rhombohedral Br6K2RbU [R3, no. 146], vacancy on the Br sublattice (V_Br), Δμ at the growth limit of lowest defect ΔHf; ML-r²SCAN+rVV10 with HSE06 band edges (remark: further charges may be stable); defect formation energy with EF halfway between the VBM and CBM: 1.42 eV